Estimated by a model fitted to DFT

[ML-r²SCAN+rVV10] Mo₂N(100) [I4₁/amd]/MoP(101̄0) [P6̄m2]: work of separation = 3.1 J m⁻²
[ML-r²SCAN+rVV10] Pt₂Si(112) [I4/mmm]/TiSi₂(001) [Cmcm]: work of separation = 2.8 J m⁻²
[ML-r²SCAN+rVV10] P63/mmc InGaO3(11-20) on Cmcm Sr3Sn2O7(100): work of separation = 2 J m⁻²
[ML-r²SCAN+rVV10] Ti₂GaN(101̄0) [P6₃/mmc]/ErMg(110) [Pm3̄m]: work of separation = 2 J m⁻²